ML-r²SCAN predicts that MnNb9Ni3Ru4Rh3 [P3m1, No. 156] has an energy of formation of -0.28 eV per atom. ML-r²SCAN predicts that SrHfSe3 [Pnma] has an energy of formation of -1.88 eV per atom.